Neural-network predictions for known or invented materials:

Within ML-r2SCANh, nickel pyroarsenate in Pc (remark: without LO-TO splitting) is found to have an ω_max(Γ) of 938 1/cm.
Within ML-r2SCAN, largely disordered HfBe deposited on a-HfO2 (remark: a learned potential made the glass) is found to have an unrelaxed work of separation of 4.1 J m⁻².
Within ML-r2SCAN+U, Mn7Co2Ge3O20 in I41/a is found to have a modulus of elasticity in shear of 81 GPa.
amorphous Lu63Al37 oxide was studied in ML-r2SCAN+rVV10 (remark: a learned potential made the glass), where its Young's modulus of elasticity equals 125 GPa.
indium(III) chloride in C2/m was studied in ML-r2SCAN+rVV10, where its electron effective mass equals 0.6 m₀.
Within ML-HSE06+SOC, Hg0.625Cd0.375S0.125Te0.875/Hg0.5Mg0.5Te on CdS0.1875Te0.8125(110) (remark: this method failed a lab check) is found to have a conduction band offset Ec(Hg0.5Mg0.5Te) − Ec(Hg0.625Cd0.375S0.125Te0.875) of 0.7 eV.
non-crystalline AsSb2S7 was studied in ML-HSE06 (remark: a learned potential made the glass), where its estimated bandgap energy with band tails omitted equals 2.2 eV.
I6LuTl in R-3 was studied in ML-r2SCAN, where its estimated E_gap equals 0.8 eV.
A pair of Nb_Ru and Ru_Nb antisite defects in GaNb2Ru3 in P4/mmm (charge: 0) was studied in ML-r2SCAN, where its total energy change on exchanging the positions of two nearby atoms equals 0.8 eV.
Within ML-r2SCAN, MgOsSnZr in F-43m is found to have a modulus of elasticity in shear of 56 GPa.
Within ML-r2SCAN, non-crystalline silicon scandium aluminum tantalum oxide (Si0.52Sc0.22Al0.14Ta0.12O1.88) (remark: a learned potential made the glass) is found to have a per-atom formation energy of -3.1 eV per atom.
Within ML-r2SCAN+rVV10, Ba6AsP2Cl3 in Cc (at 300 K) is found to have a monoisotopic lattice thermal conductivity of 1.2 W/(m·K).
Mg7MoSe32Zn24 in I4/mmm was studied in ML-r2SCAN+rVV10, where its estimated E_gap equals 0.3 eV.
Within ML-r2SCAN+U, CuMg30O32Sn in P4/mmm is found to have an electron effective mass of 6 m₀.
Within ML-r2SCAN, Al28BiGaN37Y7 in R-3 is found to have a high-frequency dielectric constant ε∞ (r2SCAN) of 5.4.
As2BaDyGaTe in Pna21 was studied in ML-r2SCAN+rVV10, where its mh equals 0.5 m₀.